1. RhPd2PtGa2 (Pmc21): ML-r2SCAN meta-GGA G-modulus 54 GPa
2. amorphous Si55Lu45 oxide: ML-r²SCAN+rVV10 (remark: a learned potential made the glass) mass density (ρ) 5.40 g/cm^3